Machine-learning estimates, not calculations

compound; space group; case; functional; result
zinc-blende GaAs; F-43m; Te substituting for As with Ti occupying one Ga site as its nearest neighbour; ML-predicted HSE06; binding energy (positive if they attract) (Fermi level at the conduction band's bottom) 0.15 eV
zincite (ZnO); -; Hf on Zn's site next to Ti on Zn's site; ML-estimated HSE06; equilibrium binding energy at mid-gap -1.65 eV
4H-SiC; P63mc; single Be atom replacing Si next to the Cr interstitial; surrogate HSE06; binding energy of the pair in charge state +1 2.72 eV
beta-Ga2O3; C2/m; Ni_Ga-Cl_i complex; estimated HSE06; charge-conserving binding energy for Ni_Ga(-1) + Cl_i(+1) → Ni_Ga–Cl_i(0) 1.03 eV
hexagonal La2O3; P-3m1; vacancy on the O sublattice with C on the La sublattice as its nearest neighbour; ML-HSE06; neutral binding energy 1.9 eV
baddeleyite-type HfO2; -; Nb on Hf's site next to Ti on Hf's site; surrogate HSE06; complex binding energy with E_F at the conduction band's bottom -0.35 eV
zinc-blende SiGe; F-43m; Ni occupying one Si site immediately neighbouring the N interstitial, an ordered alloy; estimated HSE06; E_B (neutral) 0.86 eV
bulk 2H-MoS2; -; O_S substitutional defect next to Hf occupying one Mo site; ML-predicted HSE06; Fermi-level-dependent binding energy at the valence band's top 0.56 eV
α-GaN; -; complex of Mg in place of one Ga atom and a missing Ga atom; ML-predicted HSE06; fixed-charge binding energy (q = -1) 0.03 eV
cubic ZnS; -; Zn vacancy paired with a Be atom at an interstitial site; ML-HSE06; binding energy of the pair in charge state 0 3.22 eV
α-Al2O3; -; nearest-neighbor pair of an O vacancy and a Se atom occupying an O site; ML-predicted HSE06; equilibrium binding energy at the valence band's top -0.82 eV
HfZrO4; Pc; Ge at a Zr site paired with Li in place of one Hf atom, an ordered alloy; ML-estimated HSE06; binding energy with pair and constituents neutral 0.72 eV
zinc-blende ZnSe; F-43m; Li_i-Li_i pair; estimated HSE06; pair binding energy for a Fermi level at the valence band's top -0.31 eV
monoclinic ZrO2; P21/c; one I atom in place of a host O atom paired with the Ba-on-Zr substitution at nearest-neighbour distance; ML-estimated HSE06; binding energy (positive if they attract) (between neutral defects) 4.23 eV
cubic Y2O3; Ia-3, no. 206; defect pair of Te substituting for O and vanadium in an interstitial position; estimated HSE06; Eb (EF = Ev + Eg/2, positive means attraction) 0.47 eV
zinc-blende InP; F-43m; one Sc atom in place of a host In atom directly beside the Mn_In substitutional defect; ML-estimated HSE06; fixed-charge binding energy for Mn_In(0) + Sc_In(0) → Mn_In–Sc_In(0) 0.05 eV
crystalline InGaZnO4, with Ga and Zn ordered in rows; -; H_i interstitial beside Y substituting for In; surrogate HSE06; binding energy (positive if they attract) (Fermi level at the valence band's top) 0.14 eV
C-type Sc2O3; -; Al on Sc's site next to interstitial Cr; ML-estimated HSE06; binding energy of the pair in charge state 0 0.6 eV
2H-WS2; P63/mmc; Ga_S-Ta_W pair; ML-HSE06; binding energy (positive if they attract) (Fermi level at the conduction band's bottom) -1.04 eV
rutile SnO2; -; Zr atom occupying a Sn site paired with a vacancy on the Sn site; ML-estimated HSE06; binding energy (attraction positive) for Zr_Sn(0) + v_Sn(0) → Zr_Sn–v_Sn(0) 1.12 eV
diamond cubic Si; Fd-3m, no. 227; complex of substitutional Bi and a vanadium interstitial; surrogate HSE06; binding energy (positive if bound) for Bi_Si (q = +1) + vanadium_i (q = 0) -> (Bi_Si–vanadium_i) (q = +1) 0.25 eV
alpha-quartz SiO2; -; Be on the Si sublattice in the first coordination shell of the O monovacancy; ML-HSE06; energy gain upon Be_Si(0) + v_O(0) → Be_Si–v_O(0) 5.35 eV
bixbyite In2O3; Ia-3; Mn_In-W_In complex; surrogate HSE06; energy lowering upon pairing, Mn_In(0) + W_In(+3) → Mn_In–W_In(+3) 0.24 eV
wurtzite AlN; P63mc; O on N's site next to P on Al's site; ML-predicted HSE06; charge-neutral pair binding energy 2.21 eV
C; Fd-3m; Se-on-C substitution directly beside the Fe interstitial; surrogate HSE06; equilibrium binding energy at mid-gap 0.64 eV
CaF2; Fm-3m; C on F's site next to interstitial K; ML-predicted HSE06; pair binding energy (C_F(-1) + K_i(+1) → C_F–K_i(0)) 1.19 eV
β-Si3N4; -; Sc substituting for Si directly beside one Mn atom in place of a host Si atom; ML-estimated HSE06; binding energy (positive if they attract) (Mn_Si(+1) + Sc_Si(0) → Mn_Si–Sc_Si(+1)) 0.5 eV
litharge-type SnO; -; first-neighbour pair formed by substitutional Sc on the Sn site and the Mn-on-Sn substitution; estimated HSE06; neutral complex dissociation energy 0.59 eV
diamond-cubic Ge; Fd-3m; Si on the Ge sublattice and interstitial Cr side by side; ML-predicted HSE06; E_B (neutral) 0.11 eV
MgO; Fm-3m; complex of one O atom in place of a host Mg atom and substitutional Hf on the Mg site at nearest-neighbour separation; ML-predicted HSE06; binding energy associated with Hf_Mg(0) + O_Mg(-2) → Hf_Mg–O_Mg(-2) 3.19 eV
hexagonal BN; -; O on N's site next to interstitial Na; ML-HSE06; binding energy of the complex formed via O_N(0) + Na_i(-1) → O_N–Na_i(-1) 1.82 eV
HfSiO4; I41/amd; B_Si-C_i pair; ML-predicted HSE06; binding energy (positive if they attract) (B_Si(-1) + C_i(-3) + e⁻ → B_Si–C_i(-5)) -0.88 eV